Compound, Functional, Remark, Result
SiO2-Al2O3-La2O3 glass (molar ratio 80.2:10.2:9.6), ML-hybrid DFT (HSE06), a learned potential made the glass, estimated gap with tail states 5.73 eV
Te89Ga7Ge4 glass, ML-r²SCAN+D3, a learned potential made the glass, estimated E_g excluding tail states 0.86 eV
Ta2O5-SiO2-SrO glass (molar ratio 32.5:59.6:7.9), ML-DFT (r2SCAN), a learned potential made the glass, estimated gap with tail states 3.90 eV
Se42Ge37Sb12S9 glass, ML-hybrid DFT (HSE06), a learned potential made the glass, estimated E_g excluding tail states 1.77 eV
S40Ge38Ga16Sb6 glass, ML-hybrid DFT (HSE06), a learned potential made the glass, estimated E_g excluding tail states 1.83 eV
S54Ge28Si13Sb5 glass, ML-hybrid DFT (HSE06), a learned potential made the glass, estimated E_g excluding tail states 2.38 eV
S46As28Si14Te7Ga5 glass, ML-hybrid DFT (HSE06), a learned potential made the glass, estimated E_g excluding tail states 2.36 eV
Se62Ge26Ga6As6 glass, ML-r²SCAN+D3, a learned potential made the glass, estimated E_g excluding tail states 1.64 eV
amorphous Si55In45 oxynitride with 35% N, ML-DFT (r2SCAN), a learned potential made the glass, estimated gap with tail states 2.36 eV
amorphous Sb25Ga7Se68, ML-hybrid DFT (HSE06), a learned potential made the glass, estimated E_g excluding tail states 1.51 eV
SiO2-Lu2O3 glass (molar ratio 67.5:32.5), ML-DFT (r2SCAN), a learned potential made the glass, estimated gap with tail states 4.44 eV
Si51Se49 glass, ML-r²SCAN+D3, a learned potential made the glass, estimated E_g excluding tail states 1.86 eV
Se55Si24Ge14P7 glass, ML-hybrid DFT (HSE06), a learned potential made the glass, estimated E_g excluding tail states 2.38 eV
Al0.55Si0.4Ta0.05O1.07N0.46 glass, ML-hybrid DFT (HSE06), a learned potential made the glass, estimated gap with tail states 4.20 eV
Si0.65Y0.25La0.1O0.91N0.61 glass, ML-hybrid DFT (HSE06), a learned potential made the glass, estimated gap with tail states 4.37 eV
Te66Sc20Se9Si5 glass, ML-r²SCAN+D3, a learned potential made the glass, estimated E_g excluding tail states 1.23 eV
amorphous As81Ta19 oxynitride with 5% N, ML-DFT (r2SCAN), a learned potential made the glass, estimated gap with tail states 3.01 eV
Y0.42Si0.41Sc0.17O1.18N0.35 glass, ML-hybrid DFT (HSE06), a learned potential made the glass, estimated gap with tail states 4.40 eV
SiO2-Al2O3 glass (molar ratio 88.9:11.1), ML-DFT (r2SCAN), a learned potential made the glass, estimated gap with tail states 4.99 eV
SiO2-Y2O3-SrO-MgO glass (molar ratio 62.7:20.5:13.3:3.6), ML-hybrid DFT (HSE06), a learned potential made the glass, estimated gap with tail states 5.64 eV
Si0.57Mg0.43O1.32N0.16 glass, ML-DFT (r2SCAN), a learned potential made the glass, estimated gap with tail states 3.66 eV
amorphous Sc50Si36Sr10Y4 oxynitride with 22% N, ML-DFT (r2SCAN), a learned potential made the glass, estimated gap with tail states 3.31 eV
Ga2O3-Sc2O3-Ta2O5 glass (molar ratio 82:9:9), ML-hybrid DFT (HSE06), a learned potential made the glass, estimated gap with tail states 4.40 eV
Y2O3-SrO-SiO2 glass (molar ratio 29:37.4:33.5), ML-DFT (r2SCAN), a learned potential made the glass, estimated gap with tail states 4.12 eV